Learned estimates of DFT results (not calculations):

1. Fe<sub>12</sub>Co<sub>13</sub> in C2/m: ML-r²SCAN+U+rVV10 estimated band gap 0.00 eV
2. Sr0.5Pb0.5Sn0.75Ti0.25O3/LaAlO3 on K0.5Na0.5TaO3(001): an ML model of a dielectric-dependent hybrid + SOC (remark: this method failed a lab check) valence band offset E<sub>v</sub>(Sr<sub>0.5</sub>Pb<sub>0.5</sub>Sn<sub>0.75</sub>Ti<sub>0.25</sub>O<sub>3</sub>) − E<sub>v</sub>(LaAlO<sub>3</sub>) 0.65 eV
3. cubic germanium(111) with a tetragonal potassium azide (100) overlayer: ML-r²SCAN+rVV10 with HSE06 band edges valence band offset E<sub>v</sub>(KN<sub>3</sub>) − E<sub>v</sub>(Ge) -3.32 eV
4. Hf<sub>3</sub>Se<sub>2</sub>S(1 3 0) slab in Immm: ML-r²SCAN work function Φ 3.27 eV
5. Cu<sub>2</sub>CoSnSe<sub>4</sub> in R-3: ML-r²SCAN (remark: without LO-TO splitting) highest phonon wavenumber at q = 0 (without LO–TO splitting) 235 1/cm
6. HfAl3Zn3Bi3S14 in P4/nnc: ML-r²SCAN+rVV10 m<sub>h</sub>* 1.48 m_0
7. Ti4Co2In5 in P2/m: ML-r²SCAN B<sub>0</sub> 102 GPa
8. a-Te<sub>0.71</sub>Ba<sub>0.29</sub>O<sub>1.71</sub>: ML-r²SCAN+rVV10 (remark: a learned potential made the glass) ΔE<sub>form</sub> -1.66 eV/atom
9. Mn<sub>4</sub>NiRhAlGe in Pmm2: ML-r²SCAN E<sub>form</sub> -0.35 eV/atom
10. LiAl<sub>2</sub>O<sub>4</sub>H in P-4c2, antisite hydrogen on the lithium sublattice: ML-r²SCAN with HSE06 band edges (remark: further charges may be stable) charge-state transition level (+/0) referenced to the VBM 3.40 eV
11. YIn<sub>3</sub>Ga<sub>2</sub>O<sub>9</sub> in P2<sub>1</sub>/c, interstitial indium: ML-DD-RSH-CAM (remark: further charges may be stable) acceptor ionization energy (0/-) 5.02 eV
12. Ag2PtZnO4 in Pc, Ag vacancy: ML-r²SCAN+rVV10 with HSE06 band edges (remark: further charges may be stable) acceptor ionization energy (0/-) 0.38 eV
13. amorphous Ge40Te43Se17: ML-r²SCAN with HSE06's shift (remark: a learned potential made the glass; this method failed a lab check) estimated Tauc gap 0.55 eV
14. Ca4RhGa3 in Pmm2: ML-r²SCAN B<sub>0</sub> 42.3 GPa
15. Na12Ca4Gd3BiO20 in C2/m: ML-r²SCAN+rVV10 conduction-band effective mass 1.04 m_0
16. PtGe<sub>2</sub>F<sub>6</sub> in P2<sub>1</sub>/c: ML-r²SCAN+U m<sub>h</sub>* 3.9 m_0
17. Ru2Al9 in P21/c, Al and Ru on each other's sites, charge: 0: ML-r²SCAN defect formation energy E<sub>form</sub> of a closely spaced antisite pair 2.09 eV
18. YTaC2 in R-3m, (11-20) surface: ML-r²SCAN O adsorption energy (r2SCAN) -1.70 eV
19. AlHf on amorphous HfSiO4: ML-r²SCAN (remark: a learned potential made the glass) unrelaxed W<sub>sep</sub> 1.88 J/m^2
20. Re in P63/mmc, dilute Ba solute: ML-r²SCAN solution energy referenced to the solute's elemental chemical potential 6.68 eV
21. Zr<sub>2</sub>CoNi in P-1: ML-r²SCAN ω<sub>p</sub> 2.75 eV
22. In<sub>0.5625</sub>Ga<sub>0.4375</sub>As<sub>0.9375</sub>P<sub>0.0625</sub>/In<sub>0.125</sub>Al<sub>0.8125</sub>Ga<sub>0.0625</sub>As heterojunction, coherently strained to (001)-oriented InP: ML-HSE06 + SOC (remark: this method failed a lab check) conduction band offset E<sub>c</sub>(In<sub>0.125</sub>Al<sub>0.8125</sub>Ga<sub>0.0625</sub>As) − E<sub>c</sub>(In<sub>0.5625</sub>Ga<sub>0.4375</sub>As<sub>0.9375</sub>P<sub>0.0625</sub>) 0.74 eV
23. Na<sub>2</sub>ReCl<sub>6</sub>(10-17) slab in R-3: ML-r²SCAN+rVV10 E<sub>surf</sub> 0.20 J/m^2
24. La6PdAl2 in P-62m: ML-r²SCAN estimated band gap 0.00 eV
25. CsRbCd2Br6 in R32: ML-HSE estimated band gap 3.27 eV
26. La<sub>2</sub>YAlO<sub>6</sub> in R-3: ML-r²SCAN electronic part of the relative permittivity (ε<sub>el</sub>) 4.36
27. tetragonal tin(IV) fluoride (001) with an orthorhombic germanium monosulfide (100) overlayer, fit 2: ML-r²SCAN+rVV10 with HSE06 band edges valence band offset E<sub>v</sub>(GeS) − E<sub>v</sub>(SnF<sub>4</sub>) 5.28 eV
28. Zn3V in P4/nmm, (103) surface: ML-r²SCAN work function Φ 4.26 eV
29. WGe<sub>2</sub>Se<sub>6</sub> in C2/c, interchange of one Ge atom and one W atom, charge: 0: ML-r²SCAN+U defect formation energy E<sub>form</sub> of a closely spaced antisite pair 1.36 eV
30. orthorhombic magnesium heptaboride (001) with a cubic calcium fluoride (110) overlayer: ML-r²SCAN+rVV10 with HSE06 band edges valence band offset E<sub>v</sub>(CaF<sub>2</sub>) − E<sub>v</sub>(MgB<sub>7</sub>) -5.48 eV
31. Re<sub>2</sub>CoSi(2 1 1) slab in P4<sub>2</sub>/mmc: ML-r²SCAN work function Φ 4.79 eV
32. a-Sr<sub>0.83</sub>Si<sub>0.13</sub>Y<sub>0.04</sub>O<sub>1.15</sub>: an ML model of a learned potential density 4.20 g/cm3